Approximate values from a learned model for materials that may not exist (not calculations)

formula, symmetry, case, functional, volumetric heat capacity at constant volume [MJ/(m³ K)]
orthorhombic TiIn3Ga2N3O3, "Cmc21, no. 36", calculated at 300 K, ML-r²SCAN, 2.2
hexagonal Ba2GaNbO6, "P63/mmc, no. 194", calculated at 300 K, ML-r²SCAN, 2.5
tetragonal Cs4Ca3F10, "I4/mmm, no. 139", calculated at 300 K, ML-r²SCAN, 1.9
Sc3CrS6, Pnnm, at 300 K, ML-r²SCAN, 2.0
rhombohedral LiH3F4, "R-3c, no. 167", calculated at 300 K, ML-r2SCAN+rVV10, 2.8
Al2CoGaO6, P21/c, at 300 K, ML-r2SCAN+U, 3.1
tetragonal Nb2Cr2HgGeO12, "P42nm, no. 102", calculated at 300 K, ML-r2SCAN+U, 2.8
triclinic Sr2PtS2Se2, "P1, no. 1", calculated at 300 K, ML-r²SCAN, 1.6
La3ONS2, C2/m, at 300 K, ML-r²SCAN, 1.6
Sr7Cl2F12, P-6, at 300 K, ML-r²SCAN, 2.3
monoclinic Cs2BaTi3Ga3O12, "P2/c, no. 13", calculated at 300 K, ML-r2SCAN+U, 2.0
tetragonal CuHgScSnSe4, "I-4, no. 82", calculated at 300 K, ML-r2SCAN+rVV10, 1.5
hexagonal AlS2, "P63/mmc, no. 194", calculated at 300 K, ML-r²SCAN, 1.8
orthorhombic Na2Ca4Mn2O7, "Pnma, no. 62", calculated at 300 K, ML-r²SCAN, 2.7
orthorhombic AuOF, "Imma, no. 74", calculated at 300 K, ML-r2SCAN+U, 2.0
trigonal La8NdAl8Ga3PbO32, "P321, no. 150", calculated at 300 K, ML-r²SCAN, 2.7